Machine-learning estimates, not calculations

Calculations on migration of interstitial Zr in WS2 in P63/mmc (bulk 2H, charge +2) with ML-predicted HSE06 yield a rate-limiting migration barrier of 1.62 eV. With ML-predicted r2SCAN, we obtain for mobile interstitial Cd [0] in HfO2 in P21/c (monoclinic) a migration barrier of 2.17 eV.